Surrogate-model predictions

1. P6/mmm SrAg5(10-10) on Immm K2PtS2(011): ML-estimated r2SCAN+rVV10 (remark: this method failed a lab check: work of separation) interfacial work of separation 0.9 J/m²
2. ZnV2O6(001)/RuSb2(010): ML-estimated r2SCAN+rVV10 interfacial work of separation 0.3 J/m²
3. TlBiS2(10-11)/RbLaS2(10-11): ML-estimated r2SCAN+rVV10 interfacial work of separation 0.8 J/m²
4. NdGa2(0001)/SiTe2(0001): ML-estimated r2SCAN+rVV10 interfacial work of separation 2 J/m²
5. cubic CdSe(110)/PtAs2(100): ML-estimated r2SCAN+rVV10 interfacial work of separation 0.7 J/m²
6. I4/m Hf5Te4(110) on P4/mmm CuAu(101): ML-estimated r2SCAN+rVV10 interfacial work of separation 1.6 J/m²
7. PdSi(101)/InSe(0001) (P63/mmc): ML-estimated r2SCAN+rVV10 (remark: this method failed a lab check: work of separation) interfacial work of separation 0.6 J/m²
8. CaMg2N2(10-11)/BaI2(001): ML-estimated r2SCAN+rVV10 interfacial work of separation 0.4 J/m²
9. CuSe2(010)/CuS(0001): ML-estimated r2SCAN+rVV10 interfacial work of separation 0.8 J/m²
10. MnPt(001)/WB2(0001): ML-estimated r2SCAN+rVV10 interfacial work of separation 4.7 J/m²
11. I41md TaAs(103) on P63/mmc Ti3AlC2(0001): ML-estimated r2SCAN+rVV10 interfacial work of separation 3.8 J/m²
12. Cr(110)/LaMg2(100): ML-estimated r2SCAN+rVV10 interfacial work of separation 2.5 J/m²